formula  space group  system  method  remark  result
amorphous Mg54La46 oxide  -  -  ML-r2SCAN+rVV10  a learned potential made the glass  density 5.0 g/cm³
ZnHfN$_{2}$  P6$_{3}$mc, No. 186  Hf_Zn–Zn_Hf double antisite, charge: 0  ML-r2SCAN  -  energy to exchange two nearby atoms 2.1 eV
Ni$_{2}$SbS$_{3}$  P-43n, No. 218  -  ML-r2SCAN+rVV10  -  bulk modulus 81 GPa
CuO$_{10}$In$_{2}$H$_{6}$Br$_{6}$  P-1, No. 2  -  ML-r2SCAN+rVV10  -  hole mass 13 m_e
Nb$_{9}$O (100) surface  Im-3m, No. 229  -  ML-RPBE  -  adsorption energy of N by RPBE -2.5 eV
GeOsSe (110) surface  Pmn2$_{1}$, No. 31  -  ML-r2SCAN  -  adsorption energy of NH3 by r2SCAN -1.3 eV
GeBr$_{2}$  Pnna, No. 52  -  ML-r2SCAN  -  electron effective mass 0.6 electron masses
Au(111)/NiSi(011)  -  -  ML-r2SCAN+rVV10  this method failed a lab check  work of separation 2.5 J/m²
non-crystalline Sr$_{0.64}$Si$_{0.36}$O$_{1.36}$  -  -  ML-r2SCAN  a learned potential made the glass  formation energy -3.2 eV/atom
non-crystalline Al$_{0.49}$Si$_{0.33}$Sc$_{0.18}$O$_{1.66}$  -  -  ML-r2SCAN  a learned potential made the glass  formation energy -3.1 eV/atom
Ca  Pm-3n, No. 223  isolated Mn solute atom  ML-r2SCAN  -  heat of solution from its element 0.7 eV
KLiS  P6$_{3}$/mmc, No. 194  -  ML-r2SCAN  -  mean lattice thermal conductivity with one isotope of each element at 300 K by the Boltzmann equation in r2SCAN 4 W/(m K)